Machine-learning estimates, not calculations

- Al3Sc(111) on top of hafnium oxide (210) (polar orthorhombic hafnia structure): estimated r2SCAN+rVV10 (remark: this method failed a lab check: a work of adhesion's change between two substrates) work of separation 1.4 J/m²
- orthorhombic SrNbO3(010)/trigonal dititanium oxide (01-11): estimated r2SCAN+rVV10 work of separation 2.8 J/m²
- indium(101) on top of lithium chloride (110) (rock salt structure): estimated r2SCAN+rVV10 (remark: this method failed a lab check: a work of adhesion's change between two substrates) work of separation 0.3 J/m²
- orthorhombic nickel germanide (011)/tetragonal ruthenium dioxide (101): estimated r2SCAN+rVV10 work of separation 1.5 J/m²
- Fm-3m Li3Sb(110) on Fm-3m CeO2(110): estimated r2SCAN+rVV10 work of separation 1.6 J/m²
- tetragonal tin(IV) fluoride (001)/cubic germanium(110): estimated r2SCAN+rVV10 work of separation 0.8 J/m²
- bismuth(0001) on top of BaO-terminated barium zirconate (001) (cubic perovskite structure): estimated r2SCAN+rVV10 (remark: this method failed a lab check: a work of adhesion's change between two substrates) work of separation 0.4 J/m²
- trigonal lithium hexafluorozirconate (10-10)/orthorhombic dicalcium stannide (100): estimated r2SCAN+rVV10 work of separation 0.7 J/m²
- hexagonal zirconium(10-10)/rhombohedral RbTbSe2(10-11): estimated r2SCAN+rVV10 (remark: this method failed a lab check: work of separation) work of separation 1.4 J/m²
- hexagonal osmium(10-11)/hexagonal Ti3Se4(10-10): estimated r2SCAN+rVV10 work of separation 2.6 J/m²
- hexagonal titanium(10-11)/monoclinic InGa3N4(010) [wurtzite (11-20)]: estimated r2SCAN+rVV10 (remark: this method failed a lab check: work of separation) work of separation 4 J/m²
- orthorhombic ditungsten carbide (010)/hexagonal cadmium(0001): estimated r2SCAN+rVV10 work of separation 2.4 J/m²